1. VSi2O6 in C2: ML-r2SCAN+U Debye temperature 556 K
2. Zn11Ni in No. 147: ML-r²SCAN Debye temperature 325 K
3. Hf12BiSbPt2 in Pm-3: ML-r²SCAN Debye temperature 240 K
4. La2FeIn in No. 123: ML-r²SCAN Debye temperature 188 K
5. TiNb4O5 in No. 166: ML-r²SCAN Debye temperature 648 K
6. Ba4Ta2O9 in Pmc21: ML-r²SCAN Debye temperature 313 K
7. PdMn2Al5 in I4/mmm: ML-r²SCAN Debye temperature 532 K
8. CsMg4Y6O15 in No. 229: ML-r2SCAN+U Debye temperature 488 K
9. Tl3InH12 in No. 62: ML-r²SCAN Debye temperature 161 K
10. BaLaFe2B8 in Cccm: ML-r²SCAN Debye temperature 686 K
11. LaMg4Pd5 in No. 123: ML-r²SCAN Debye temperature 237 K
12. Mn2AlH4N9 in No. 4: ML-r²SCAN Debye temperature 399 K